Estimates, from a fitted model

# ML-estimated thermal conductivity k [W/m·K]; ML-estimated modulus of rigidity [GPa]; ML-estimated volume per atom [Å³]; ML-estimated T_m [kelvin]
Se8 Tl7 Tm3: 0.72, 18.1, 28.8, 1181
Pnma NdNbGeSe6: 0.98, 21.6, 25.1, 1300